AlGaSb2(001) contacted by TaPd2 / ML-r2SCAN with HSE06 band edges (remark: this method failed a lab check) / electron injection barrier 0.51 eV
La2Ni3 on Si(001), with segregated Sb / ML-r2SCAN with HSE06 band edges (remark: this method failed a lab check) / electron injection barrier 0.31 eV
ScAl3 on diamond(111) / ML-r2SCAN with HSE06 band edges (remark: this method failed a lab check) / electron injection barrier 4.15 eV
InAs(110) contacted by VGe2 / ML-r2SCAN with HSE06 band edges (remark: this method failed a lab check) / electron injection barrier -0.46 eV
AlP(001) contacted by Ru2P / ML-r2SCAN with HSE06 band edges (remark: this method failed a lab check) / electron injection barrier 0.66 eV
Ni2Ge on SiGe(001) / ML-r2SCAN with HSE06 band edges (remark: this method failed a lab check) / electron injection barrier 0.70 eV
O-terminated diamond(001) contacted by Pt3Si / ML-r2SCAN with HSE06 band edges (remark: this method failed a lab check) / electron injection barrier 3.04 eV
GaSb(110) contacted by TiAl2 / ML-r2SCAN with HSE06 band edges (remark: this method failed a lab check) / electron injection barrier 0.27 eV
F-terminated diamond(111) contacted by MgIn / ML-r2SCAN with HSE06 band edges (remark: this method failed a lab check) / electron injection barrier 0.49 eV
TiIr3 on AlGaN2(000-1) / ML-r2SCAN with HSE06 band edges (remark: this method failed a lab check) / electron injection barrier 2.14 eV
N-terminated diamond(110) contacted by YRh2 / ML-r2SCAN with HSE06 band edges (remark: this method failed a lab check) / electron injection barrier 2.81 eV
Mg2Cu on AlGaAs2(110) / ML-r2SCAN with HSE06 band edges (remark: this method failed a lab check) / electron injection barrier 0.85 eV
InAlP2(110) contacted by Ni3Sn4 / ML-r2SCAN with HSE06 band edges (remark: this method failed a lab check) / electron injection barrier 1.17 eV
InP(001) contacted by VPt2 / ML-r2SCAN with HSE06 band edges (remark: this method failed a lab check) / electron injection barrier 0.43 eV
BAs(001) contacted by TaV2 / ML-r2SCAN with HSE06 band edges (remark: this method failed a lab check) / electron injection barrier 1.03 eV
O-terminated diamond(110) contacted by Co / ML-r2SCAN with HSE06 band edges (remark: this method failed a lab check) / electron injection barrier 3.75 eV
VPt3 on AlGaN2(0001) / ML-r2SCAN with HSE06 band edges (remark: this method failed a lab check) / electron injection barrier 2.05 eV
NbNi3 on c-BN(001) / ML-r2SCAN with HSE06 band edges (remark: this method failed a lab check) / electron injection barrier 3.50 eV
AlGaAs2(001) contacted by TiPt3 / ML-r2SCAN with HSE06 band edges (remark: this method failed a lab check) / electron injection barrier 0.93 eV
BAs(001) contacted by MoPt2Si3 / ML-r2SCAN with HSE06 band edges (remark: this method failed a lab check) / electron injection barrier 1.38 eV
c-BN(001) contacted by La5Si3 / ML-r2SCAN with HSE06 band edges (remark: this method failed a lab check) / electron injection barrier 3.41 eV
c-BN(110) contacted by VPt2 / ML-r2SCAN with HSE06 band edges (remark: this method failed a lab check) / electron injection barrier 3.23 eV
Si(001) contacted by NbIr, with Ag segregated at the interface / ML-r2SCAN with HSE06 band edges (remark: this method failed a lab check) / electron injection barrier 0.50 eV
YPt3 on O-terminated diamond(111) / ML-r2SCAN with HSE06 band edges (remark: this method failed a lab check) / electron injection barrier 4.31 eV
GaSb(001) contacted by Rh2Si / ML-r2SCAN with HSE06 band edges (remark: this method failed a lab check) / electron injection barrier 0.41 eV
CdTe(001) contacted by LaPd3 / ML-r2SCAN with HSE06 band edges (remark: this method failed a lab check) / electron injection barrier 0.06 eV
GaN(10-10) contacted by ZrC / ML-r2SCAN with HSE06 band edges (remark: this method failed a lab check) / electron injection barrier 0.79 eV
Ge(111) contacted by NbCo2 / ML-r2SCAN with HSE06 band edges (remark: this method failed a lab check) / electron injection barrier 0.51 eV
GaN(000-1) contacted by MoPt2Si3 / ML-r2SCAN with HSE06 band edges (remark: this method failed a lab check) / electron injection barrier 0.65 eV
c-BN(110) contacted by VNi2Ga / ML-r2SCAN with HSE06 band edges (remark: this method failed a lab check) / electron injection barrier 2.92 eV
PdTe on 6H-SiC(000-1) / ML-r2SCAN with HSE06 band edges (remark: this method failed a lab check) / electron injection barrier 1.41 eV
AlGaAs2(110) contacted by V2B3 / ML-r2SCAN with HSE06 band edges (remark: this method failed a lab check) / electron injection barrier 0.73 eV